Machine-learning estimates, not calculations

According to ML-DFT-HSE06, a P-for-Hf substitution adjacent to a Mo-for-Hf substitution in monoclinic hafnium dioxide (remark: shallow levels aren't counted) has a (-3/-4) defect level above the top of the valence band of 5.31 eV.

According to ML-estimated DFT-HSE06, a Na-for-Al substitution adjacent to a Mg-for-Al substitution in w-aluminum nitride has a binding energy for Mg_Al^-1 + Na_Al^0 ⇌ (Mg_Al–Na_Al)^-1 (positive if bound) of 0.3 eV.

According to estimated DFT-HSE06, a N interstitial adjacent to a Sb-for-C substitution in 3C-silicon carbide (F-43m) has a binding energy for Sb_C^+1 + N_i^-1 ⇌ (Sb_C–N_i)^0 (positive if bound) of 0.52 eV.

According to surrogate DFT-HSE06, Ga on N's site next to Mg on Si's site in beta-Si3N4 (P63/m) (remark: shallow levels aren't counted) has a (+2/+1) defect level above the top of the valence band of 1.64 eV.

According to estimated DFT-HSE06, a Co interstitial adjacent to a F-for-O substitution in sapphire (aluminium oxide) has a binding energy for F_O^-1 + Co_i^-1 ⇌ (F_O–Co_i)^-2 (positive if bound) of 1.52 eV.

According to ML-predicted DFT-r2SCAN, interstitial C diffusion in tetragonal stannous oxide (P4/nmm) (q = 0) has a migration barrier of 1.29 eV.

According to estimated DFT-HSE06, a W-for-Ga substitution adjacent to a C-for-N substitution in wurtzite gallium(III) nitride (remark: shallow levels aren't counted) has a (+2/+1) defect level above the top of the valence band of 1.9 eV.

At the ML-estimated DFT-HSE06 level, F on O's site next to a vacancy of O in MgO (Fm-3m) (remark: shallow levels aren't counted) shows a (+1/0) defect level above the top of the valence band of 6.43 eV.

At the ML-predicted DFT-HSE06 level, a C interstitial adjacent to substitutional Si in cubic diamond (carbon) shows a binding energy for Si_C^0 + C_i^0 ⇌ (Si_C–C_i)^0 (positive if bound) of 1.21 eV.

At the ML-DFT-HSE06 level, a Li interstitial adjacent to a P-for-Si substitution in quartz (silicon dioxide) (P3221) shows a binding energy for P_Si^-1 + Li_i^-1 ⇌ (P_Si–Li_i)^-2 (positive if bound) of 0.44 eV.

At the ML-DFT-HSE06 level, a vanadium interstitial adjacent to a Ca-for-In substitution in c-indium sesquioxide shows a binding energy for Ca_In^-1 + vanadium_i^+2 ⇌ (Ca_In–vanadium_i)^+1 (positive if bound) of 1.19 eV.

At the ML-predicted DFT-r2SCAN level, interstitial Ca diffusion in ordered crystalline IGZO (P2/m) (q = +2) shows a migration barrier of 1.08 eV.

At the surrogate DFT-HSE06 level, a Si-for-Zn substitution adjacent to a Br-for-O substitution in wurtzite zinc(II) oxide shows a binding energy for neutral pair from neutral constituents (positive if bound) of -1.57 eV.

At the ML-estimated DFT-HSE06 level, a vacancy on the In sublattice adjacent to a Sr-for-In substitution in zinc-blende indium(III) phosphide shows a binding energy for Fermi level at the valence band maximum (positive if bound) of 1.57 eV.

According to ML-DFT-HSE06, Ba on Zn's site next to Mn on Zn's site in zinc-blende ZnSe (F-43m) (remark: shallow levels aren't counted) has a (+1/0) defect level above the top of the valence band of 0.44 eV.

At the surrogate DFT-r2SCAN level, interstitial Pd diffusion in zinc-blende gallium antimonide (F-43m) (q = 0) shows a migration barrier of 0.28 eV.